Neural-network predictions for real and hypothetical materials (not calculations).

crystal	symmetry	method	m_h* (DOS) [mₑ]
monoclinic AgRh3S5	C2/m, #12	ML-r2SCAN meta-GGA	2.5
Sr5Ca10Ge3P6	Pnma	ML-r2SCAN+rVV10	2.9
monoclinic RbNaLaCl5	C2/c, #15	ML-r2SCAN+rVV10	10
KAgCeCl6	I4/mmm	ML-r2SCAN+rVV10	12
triclinic C8H20F2S2O3Pt	P-1, #2	ML-r2SCAN+rVV10	14
triclinic La3NbO7	P-1, #2	ML-r2SCAN meta-GGA	6
Ti7O11	P4/m	ML-r2SCAN+U	12
orthorhombic Sr4B2ON4	Cmce, #64	ML-r2SCAN meta-GGA	3.9
rhombohedral Sr4PtO6	R-3c, #167	ML-r2SCAN meta-GGA	3.2
monoclinic CaNdAgS3	C2/m, #12	ML-r2SCAN meta-GGA	1.0
trigonal Y12Si5S28	P3, #143	ML-r2SCAN meta-GGA	7
Y4Zr3O12	P-1	ML-r2SCAN meta-GGA	9